Formula	Functional	Remark	Result
In0.125Al0.8125Ga0.0625As/Zn0.3125Cd0.6875S0.9375Se0.0625 on Ge(110)	ML-HSE06 + spin-orbit coupling	this method failed a lab check	valence-band edge of In0.125Al0.8125Ga0.0625As above that of Zn0.3125Cd0.6875S0.9375Se0.0625 1.14 eV
In0.1875Al0.0625Ga0.75As/Al0.5625Ga0.4375As0.6875P0.3125 on GaAs(001)	ML-HSE06 + spin-orbit coupling	this method failed a lab check	valence-band edge of In0.1875Al0.0625Ga0.75As above that of Al0.5625Ga0.4375As0.6875P0.3125 0.47 eV
InPSb (Sb content 93.75%)/InAs on AlAs0.875Sb0.125(110)	ML-HSE06 + spin-orbit coupling	this method failed a lab check	valence-band edge of InP0.0625Sb0.9375 above that of InAs 1.03 eV
CdZnO (Cd content 12.5%)/InAlN (In content 25%) on GaN(0001)	ML-HSE06 + spin-orbit coupling	this method failed a lab check	valence-band edge of Cd0.125Zn0.875O above that of In0.25Al0.75N 0.35 eV
InGaN (In content 18.75%)/AlGaN (Al content 50%) on Al0.25Ga0.75N(10−10)	ML-HSE06 + spin-orbit coupling	this method failed a lab check	valence-band edge of In0.1875Ga0.8125N above that of Al0.5Ga0.5N 0.60 eV
AlGaN (Al content 43.75%)/In0.1875Al0.4375Ga0.375N on ZnO(0001)	ML-HSE06 + spin-orbit coupling	this method failed a lab check	valence-band edge of Al0.4375Ga0.5625N above that of In0.1875Al0.4375Ga0.375N -0.09 eV
InAsSb (Sb content 18.75%)/AlAs on InAs(001)	ML-HSE06 + spin-orbit coupling	this method failed a lab check	valence-band edge of InAs0.8125Sb0.1875 above that of AlAs 0.44 eV
In0.9375Ga0.0625As0.9375Sb0.0625/In0.4375Al0.5625As0.375P0.625 on GaAs(001)	ML-HSE06 + spin-orbit coupling	this method failed a lab check	valence-band edge of In0.9375Ga0.0625As0.9375Sb0.0625 above that of In0.4375Al0.5625As0.375P0.625 0.94 eV
MgSSe (Se content 56.25%)/Ge on Ge(110)	ML-HSE06 + spin-orbit coupling	this method failed a lab check	valence-band edge of MgS0.4375Se0.5625 above that of Ge -2.39 eV
ZnCdSe (Zn content 43.75%)/InGaAs (In content 87.5%) on ZnSe(001)	ML-HSE06 + spin-orbit coupling	this method failed a lab check	valence-band edge of Zn0.4375Cd0.5625Se above that of In0.875Ga0.125As -0.99 eV
GaAsSb (Sb content 75%)/Al0.625Ga0.375As0.5625Sb0.4375 on InP0.6875Sb0.3125(001)	ML-HSE06 + spin-orbit coupling	this method failed a lab check	valence-band edge of GaAs0.25Sb0.75 above that of Al0.625Ga0.375As0.5625Sb0.4375 0.38 eV
GaAs/GaP on Al0.625Ga0.375As(001)	ML-HSE06 + spin-orbit coupling	this method failed a lab check	valence-band edge of GaAs above that of GaP 0.27 eV
ZnCdS (Zn content 37.5%)/In0.3125Al0.6875As0.4375P0.5625 on Ge(110)	ML-HSE06 + spin-orbit coupling	this method failed a lab check	valence-band edge of Zn0.375Cd0.625S above that of In0.3125Al0.6875As0.4375P0.5625 -1.01 eV
InGaAs (In content 56.25%)/InAlAs (In content 37.5%) on AlAs(001)	ML-HSE06 + spin-orbit coupling	this method failed a lab check	valence-band edge of In0.5625Ga0.4375As above that of In0.375Al0.625As 0.39 eV
In0.6875Al0.3125As/Zn0.4375Mg0.5625Te on InP(001)	ML-HSE06 + spin-orbit coupling	this method failed a lab check	valence-band edge of In0.6875Al0.3125As above that of Zn0.4375Mg0.5625Te 0.11 eV
GeSn (Sn content 12.5%)/SiGe (Ge content 25%) on Si(001)	ML-HSE06 + spin-orbit coupling	this method failed a lab check	valence-band edge of Ge0.875Sn0.125 above that of Si0.75Ge0.25 1.05 eV